crystal, space group, method, result
LaMg2SnGe, I4mm, "ML-r²SCAN, quasi-harmonic to first order", mean linear thermal expansion at 300 K by r2SCAN 15.8 10⁻⁶/K
Ca2In7Bi5SbTe, R-3m, ML-r²SCAN, bulk modulus 37.8 GPa